Estimated by a model fitted to DFT

PtSn(10-11) on a Mo(111) substrate was studied in estimated r2SCAN+rVV10, where its ideal work of separation equals 4 J m⁻².
Within estimated r2SCAN+rVV10, NbC(001) with a Sb(0001) overlayer (remark: this method has passed no lab check, and failed one on pairs that react) is found to have an ideal work of separation of 0.7 J m⁻².
Within estimated r2SCAN+rVV10, LiNbO<sub>2</sub>(0001) on a KAgO(101) substrate is found to have an ideal work of separation of 1.2 J m⁻².
Within estimated r2SCAN+rVV10, LaRh<sub>2</sub>(110) on a Mg(0001) substrate is found to have an ideal work of separation of 2.5 J m⁻².